Learned estimates of DFT results for known or invented materials (not simulated directly)

ML-r2SCAN with HSE06 band edges run on SrZn2(AsO4)2 (space group P21/c), Br on O's site (remark: further charges may be stable) finished: ε(0/1−) − Ev = 3.31 eV
ML-r2SCAN+rVV10 run on amorphous Si52Co29C14Zr5 oxynitride with 58% N (remark: a learned potential made the glass) finished: density = 3.65 g cm⁻³